Surrogate-model predictions

Pb (001) bonded to PtCoO2 (11−20) (delafossite structure)
functional: ML-estimated r2SCAN+rVV10
remark: this method has passed no lab check, and failed one on pairs that react
reversible work per unit area to separate the interface into two free surfaces: 1.65 J m-2

Mo2GaC (10-12) on top of Ti2N (110)
functional: ML-estimated r2SCAN+rVV10
work per unit area to separate the interface into two free surfaces: 4.86 J m-2

Zr (10-10) on top of CuS (0001)
functional: ML-estimated r2SCAN+rVV10
work per unit area to separate the interface into two free surfaces: 4.11 J m-2

Im-3m Na(100) on P-3m1 Ti2O(10-10)
functional: ML-estimated r2SCAN+rVV10
work per unit area to separate the interface into two free surfaces: 1.17 J m-2